# Approximate values from a learned model

Pt₃Sn(111)/SrF₂(111) by ML-r2SCAN+rVV10 with HSE06 band edges → Ec − EF at the interface 4.11 eV
orthorhombic Na2 S2 (space group Pbam, No. 55), (010) surface, from the bulk band edges by ML-HSE06 hybrid DFT → ionization energy 4.51 eV
TiN(001)/HfSiO₄(100) by ML-r2SCAN+rVV10 (remark: this method failed a lab check) → interfacial cleavage energy 0.78 J/m2
monoclinic Co1 O7 Si2 Sr2 (space group C2/c, No. 15), neutral O vacancy defect (Vac_{O}), O-rich by ML-r2SCAN+U → formation energy E_f 5.77 eV
monoclinic Ba2 Cu1 H6 O6 (space group P2₁/c, No. 14) by ML-r2SCANh (remark: without LO-TO splitting) → top zone-centre optical mode 3775 cm-1
Eu4Si2C5S (space group C2/m), S migration by the interstitial mechanism, path: the easiest by ML-r2SCAN on a learned potential's paths → diffusion barrier 0.64 eV
orthorhombic ordered Hg₀.₂Zn₀.₈Te (space group Cmc2₁, No. 36), neutral Hg vacancy defect (Vac_{Hg}), Hg-rich by ML-r2SCAN+rVV10 → formation energy E_f 1.44 eV
amorphous Cu53Si47 oxynitride with 7% N by an ML model of a learned potential → ρ_mass 3.11 g/cm3
LaOS(201) [Cmce]/AlNbO₄(110) [C2/m] heterostructure by ML-r2SCAN+rVV10 with HSE06 band edges → valence band offset ΔEv (positive if lower in AlNbO₄) 2.95 eV
tetragonal La1 Mg1 Rh1 Sn2 (space group P4/nmm, No. 129) by ML-r2SCAN meta-GGA → predicted band gap 0.00 eV
orthorhombic Mn1 O3 Pd1 (space group Pnna, No. 52) by ML-r2SCAN+U → effective mass of holes 2.85 m_0
glassy Nb–La–B (71 at.% Nb, 14 at.% La and 15 at.% B) by ML-r2SCAN meta-GGA (remark: a learned potential made the glass) → mass density ρm 7.50 g/cm3
glassy Fe–Zr–P (51 at.% Fe, 22 at.% Zr and 27 at.% P) by ML-r2SCAN meta-GGA (remark: a learned potential made the glass; the modulus is about 15% above a fully relaxed glass's) → Young's modulus 139 GPa
Ta₂Se/MoSSe monolayer (Se side down) by ML-r2SCAN+rVV10 → unrelaxed work of adhesion 0.34 J/m2
tetragonal Cl2 Cs1 Cu1 Li1 Na1 (space group P-4m2, No. 115) by ML-HSE06+D3 → predicted band gap 1.91 eV
GaTaO4 (space group I41/a), (123) surface by an ML model of the study of adsorption in HSE06+D4 (starting from r2SCAN's structures) → E_ads of CO (HSE06+D4) -0.74 eV